# Surrogate-model predictions for real and hypothetical materials

Q: What does ML-HSE06 give for VMg2GdO6 (110) (Cmcm) (from the bulk band edges)?
A: The ionisation energy is 7.39 eV.

Task: estimate the ML-HSE06 result for the (001) surface of C10H18Al2N2O12 (C2) (from the bulk band edges).
Answer: ionisation energy 7.38 eV